Estimated by a model fitted to DFT

crystal  theory  remark  W_sep [J/m²]
HoS(100) (Fm-3m)/CaCN2(01-12) (R-3m) interface  ML-predicted r²SCAN+rVV10  this method failed a lab check: work of separation  0.8
Zr5Ge3(0001) (P6_3/mcm)/Rh(100) (Fm-3m) interface  ML-predicted r²SCAN+rVV10  -  4.5
In(001) (I4/mmm)/BaTe2(112) (I4/mcm) interface  ML-predicted r²SCAN+rVV10  this method failed a lab check: work of separation  0.7
Hf2Te(100) (C2/m)/GeO2(10-10) (P3_121) interface  ML-predicted r²SCAN+rVV10  this method failed a lab check: work of separation  2.8